Estimated by a model fitted to DFT

estimated r2SCAN+rVV10 gives a cubic NdPt2(110)/orthorhombic GdScO3(001) stack (remark: this method failed a lab check: work of separation) a work of separation of 1.96 J/m².